Read every value below as a machine-learned estimate of what the stated method would give, not as a calculation or measurement. Some random noise has been added.

Evaluating the relaxed film-substrate work of separation for Ga(010) in contact with VN(110) (rock salt structure) across an interface containing P at 1.60 monolayer coverage (remark: not checked against measurements) with surrogate r2SCAN gives about 0.6 J/m2.
The value we adopt for the surrogate HSE06 incremental binding energy (separate cluster and interstitial minus the combined complex, all neutral) of the defect in germanium made by adding one Nb atom in an interstitial position to the vacancy-centred N2V cluster is 4.7 eV.
Note on the interface between Sb(0001) and FeB-type TiSi(210) containing Ti at an areal density of 2.7 nm^-2 (remark: this method has passed no lab check, and failed one on pairs that react): work of separation (relaxed, with the impurity staying on whichever surface gives the lower energy) with surrogate r2SCAN+rVV10 is about 1.29 J/m².
In the surrogate HSE06 description of a single Pd interstitial bound to the dopant-decorated vacancy CV in Ge (remark: all defects neutral), the interstitial trapping energy is 3.46 eV.
The entry for Pt at a site normally held by Si and the Zn_i defect on neighbouring sites in SiGe, ordered as zinc blende (the real alloy is random) records the surrogate HSE06 pair dissociation energy (energy needed to split the neutral pair into isolated neutral defects) as 1.75 eV.
When the Te-on-Si substitution at the Si(111) face beneath a layer of Hf5Ge3 (remark: an idealized interface) is treated with surrogate r2SCAN, the interfacial segregation energy is -1.7 eV.
Note on the Ba(110)/Zr-ended ZrB2(0001) (aluminium diboride structure) stack with 9.6 atoms/nm² of F between the layers (remark: not checked against measurements): work of separation (relaxed separated slabs minus the joined interface, per unit area, with the impurity on its preferred side) with surrogate r2SCAN is 0.73 J/m².
The surrogate HSE06 data give the neutral-pair binding energy for Fe substituting for Si directly beside Ca occupying one Ge site in SiGe, ordered as zinc blende (the real alloy is random) as 1.7 eV.
This section concerns the complex formed when Ni at an interstitial site joins a vacant site bordered by four Bi in substitutional positions in Ge (Fd-3m) (remark: all defects neutral), whose binding energy of the added interstitial in surrogate HSE06 is about 0.78 eV.
Based on surrogate HSE06, the binding energy (drop in energy from two distant neutral defects to one neutral pair) for GaP in which the P monovacancy has captured one S atom in an interstitial position is estimated at 5.5 eV.
[surrogate HSE06] The pair binding energy for anatase TiO2 with In on the Ti sublattice sitting right next to P on the O sublattice (remark: all defects neutral) is 1.5 eV.
This section concerns one Ca atom in place of a host Ge atom adjacent to one Al atom in place of a host Ge atom in Ge (Fd-3m) (remark: all defects neutral), whose pairwise binding energy in surrogate HSE06 is 0.7 eV.
Result for Zn at a site normally held by Mo and the Ni_Mo substitutional defect on neighbouring sites in monolayer MoSe2, surrogate HSE06 level, binding energy (cost of moving the two defects far apart, all species neutral): 1.4 eV.
[surrogate HSE06] The neutral complex binding energy for the S interstitial in the first coordination shell of the Ru interstitial in silicon is about 0.7 eV.
